formula & space group & system & functional & remark & result \\
\hline
CdHBr & P4/nmm, #129 & - & ML-GW (G0W0@r2SCAN) & - & predicted band gap 4.0 eV \\
Co$_{2}$FeMn$_{3}$Sb$_{3}$Te$_{5}$ & P1, #1 & - & ML-DFT-r2SCAN & - & formation energy -0.2 eV/atom \\
ScAg$_{4}$Cl$_{7}$ & C2/m, #12 & - & ML-DFT-HSE06 & - & predicted band gap 3.5 eV \\
ordered Mg$_{0.75}$Zn$_{0.25}$O & Cm, #8 & substitutional chlorine impurity at the oxygen site (Cl$_{\mathrm{O}}$), under the most favorable growth conditions for the defect & ML-r2SCAN with HSE06 band edges & further charges may be stable & formation energy with Fermi level in mid gap 0.2 eV \\
Pb(001) on Ta3N5(011) (pseudobrookite structure) & - & - & ML-r2SCAN+rVV10 with HSE06 band edges & - & electron barrier 0.0 eV \\
film of AlInAs$_{2}$ (100) [zincblende (110)] on Zn$_{2}$SnO$_{4}$ (100) [spinel (110)] & - & - & ML-r2SCAN+rVV10 with HSE06 band edges & - & valence offset (film less substrate) 2.2 eV \\
MgCa$_{2}$Na$_{4}$Si$_{2}$N$_{6}$ & C2/m, #12 & nitrogen vacancy defect (v$_{\mathrm{N}}$) & ML-r2SCAN with HSE06 band edges & further charges may be stable & transition level above valence band (+1/0) 3.1 eV \\
TiN(001) on YAlO3(010) (orthorhombic perovskite structure) & - & - & ML-r2SCAN+rVV10 & this method failed a lab check & work of separation 1.9 J/m² \\
HfPdTlF$_{7}$ & Pnna, #52 & - & ML-DFT-r2SCAN & - & electron effective mass 23 m_e \\
ZrO$_{2}$/V$_{3}$Ba interface & - & - & ML-DFT-r2SCAN & a learned potential made the glass; this method failed a lab check & effective work function 3.6 eV \\
MoTi$_{3}$As$_{4}$ & P$\bar{3}$m1, #164 & (01$\bar{1}$4) surface plane & ML-RPBE & - & adsorption energy of N by RPBE -0.7 eV \\
BaLa2O4 & C2/c & - & ML-DFT-r2SCAN & - & shear modulus 36 GPa \\
La$_{4}$Si$_{3}$ & I$\bar{4}$3d, #220 & (211) surface plane & ML-DFT-r2SCAN & - & surface energy 1.0 J/m2 \\
junction between In$_{0.0625}$Al$_{0.0625}$Ga$_{0.875}$As$_{0.625}$P$_{0.3125}$Sb$_{0.0625}$ and Ga$_{0.5625}$In$_{0.4375}$P on GaAs$_{0.5}$P$_{0.5}$(001) & - & - & ML-HSE06 with spin–orbit coupling & this method failed a lab check & electron barrier from the first layer into the second 0.0 eV \\
BiKOSe & P4/nmm, #129 & - & ML-DFT-r2SCAN & - & formation energy -1.2 eV/atom \\
a-Al$_{22.5}$Si$_{11.2}$Ca$_{5}$O$_{61.2}$ & - & - & ML-r2SCAN+rVV10 & a learned potential made the glass & density 2.8 g/cm³ \\